Surrogate-model predictions

Fm-3m CeO2(110) on Pnma BaCO3(001)
functional: ML-predicted r2SCAN+rVV10
work of separation: 1.1 J/m²

Fm-3m Rb2O(110) on Fd-3m Si(111)
functional: ML-predicted r2SCAN+rVV10
work of separation: 1.8 J/m²

P4/mmm FePd(101)/P2_1 Te2O5(100) stack
functional: ML-predicted r2SCAN+rVV10
remark: this method failed a lab check: work of separation
work of separation: 2.8 J/m²

P-31c Ti6O(10-10)/I4_1/a HfGeO4(001) stack
functional: ML-predicted r2SCAN+rVV10
remark: this method failed a lab check: work of separation
work of separation: 3.7 J/m²

P4/mmm BaNb7O9(001)/Fd-3m MgCu2(110) stack
functional: ML-predicted r2SCAN+rVV10
work of separation: 1.5 J/m²

Fm-3m ZrB12(100) on R-3m CaCN2(01-12)
functional: ML-predicted r2SCAN+rVV10
remark: this method failed a lab check: work of separation
work of separation: 1.2 J/m²

Pm-3m ZrRh3(111)/Fd-3m LaMg2(111) stack
functional: ML-predicted r2SCAN+rVV10
work of separation: 3.4 J/m²

Pm-3m ScAl3(110) on P-43n Ag3PO4(110)
functional: ML-predicted r2SCAN+rVV10
remark: this method failed a lab check: work of separation
work of separation: 3.3 J/m²

P6_3/mmc Pr(0001)/Cmc2_1 WP2(021) stack
functional: ML-predicted r2SCAN+rVV10
work of separation: 3.3 J/m²

CuPd(110) on Si-ended Ti3SiC2(0001) (312 MAX structure)
functional: ML-predicted r2SCAN+rVV10
remark: this method has passed no lab check, and failed one on pairs that react
work of separation: 4.1 J/m²

P6_3/mmc Sm(0001)/P6/mmm NbAu2(11-20) stack
functional: ML-predicted r2SCAN+rVV10
work of separation: 3.4 J/m²

C2/m Ni3Sn4(001)/Pbca PdS2(001) stack
functional: ML-predicted r2SCAN+rVV10
remark: this method failed a lab check: work of separation
work of separation: 0.9 J/m²